Approximate values from a learned model for known or invented materials (not first-principles results):

When the hexagonal Tl2Al2Se3 (21-31) surface (#189) is calculated with ML-r2SCAN+rVV10, the surface energy γ is 0.38 J m-2. We ran ML-r2SCAN+rVV10 with HSE06 band edges on ML PtSe2 contacted by Ru(10-10) (remark: this method failed a lab check) and found that its electron Schottky barrier is 1.32 eV. We ran ML-r2SCAN with hybrid band edges on the amorphous P0.9Y0.1O2.4/Ga2AsSb heterojunction (remark: a learned potential made the glass; this method failed a lab check) and found that its CBO (P0.9Y0.1O2.4 relative to Ga2AsSb) is 4.40 eV. We ran ML-DFT (r2SCAN) on the (10-1) surface of KMg2Cr4Si8O24 (C2/m) and found that its surface energy γ is 0.94 J m-2. When orthorhombic Sr3Ga2Cu (#62) is calculated with ML-DFT (r2SCAN), the predicted band gap Eg is 0.00 eV. When ErCu4Al (F-43m) is calculated with ML-DFT (r2SCAN), the ωp is 1.67 eV. When a-Al0.51Te0.35H0.14 (2.254 g/cm3) is calculated with ML-DFT (r2SCAN) (remark: a learned potential made the glass), the static relative permittivity is 13.2. We ran ML-r2SCAN+rVV10 on the hexagonal CaGa2 (30-31) surface (#191) and found that its E_vac − EF is 3.52 eV. We ran ML-DFT (r2SCAN) on a-Si0.65In0.35O1.82 (remark: a learned potential made the glass) and found that its static relative permittivity is 7.19. We ran ML-r2SCAN+rVV10 on monoclinic Cs2KBiCl6 (#14) and found that its predicted band gap Eg is 4.49 eV. When amorphous As30Ge16Si11Se36Te7 is calculated with an ML model of a learned potential, the mass per unit volume is 4.19 g/cm^3. When the In0.1875Ga0.8125As/In0.3125Ga0.6875P interface (substrate: GaP0.875Sb0.125(110)) is calculated with ML-HSE06 with spin–orbit coupling (remark: this method failed a lab check), the conduction-band edge of In0.3125Ga0.6875P above that of In0.1875Ga0.8125As is 0.32 eV.